At the ML model of a dielectric-dependent hybrid+SOC level, the junction between Sr0.5Ba0.5ZrO3 and KSbO3, strained to Ba0.5Pb0.5TiO3 (001) (remark: this method failed a lab check) shows a VBM of the first layer relative to the second layer of 0.1 eV.
According to ML-RPBE, a (11-3)-oriented surface of MgAu2Al3 (C2/m, #12) has an energy of oxygen adsorption with the revised Perdew–Burke–Ernzerhof (RPBE) functional of -1.6 eV.